Values estimated by a neural network for possibly hypothetical materials (not simulated directly).

formula & theory & valence offset (film less substrate) [eV] \\
\hline
cubic BaTe(100)/tetragonal ZrO$_2$(001) & ML-r2SCAN+rVV10 with HSE06 band edges & 3.56 \\
rhombohedral CsICl$_2$(01$\bar{1}$2)/rhombohedral YOF(0001) & ML-r2SCAN+rVV10 with HSE06 band edges & 0.52 \\
monoclinic ZrSe$_3$(001)/cuprite Cu$_2$O(111) & ML-r2SCAN+rVV10 with HSE06 band edges & 0.08 \\
F-43m ZnTe(100) on Pmn21 AgCu2PS4(010) & ML-r2SCAN+rVV10 with HSE06 band edges & 1.04 \\
tetragonal CaO$_2$(001)/orthorhombic Ba$_2$PdF$_6$(100) & ML-r2SCAN+rVV10 with HSE06 band edges & 1.06 \\
c-BN(110)/cubic BaSnO$_3$(100) & ML-r2SCAN+rVV10 with HSE06 band edges & 0.80 \\
F-43m BN(110) on C2/c CaGa4O7(001) & ML-r2SCAN+rVV10 with HSE06 band edges & 0.99 \\
rhombohedral GeTe(11$\bar{2}$0)/cubic BeS(110) & ML-r2SCAN+rVV10 with HSE06 band edges & 2.23 \\